Approximate values from a learned model for real and hypothetical materials (not simulated directly).

Calculations on a-Ti₀.₅₆Si₀.₄₄O₁.₈₅₄N₀.₀₉₈ with ML-r²SCAN (remark: a learned potential made the glass) yield an estimated band gap including tail states of 2.63 eV.
With ML-r²SCAN, we obtain for a-(Al₂O₃)₀.₃₈₅(La₂O₃)₀.₃₂₅(SrO)₀.₂₉₁ (remark: a learned potential made the glass) an estimated band gap including tail states of 3.96 eV.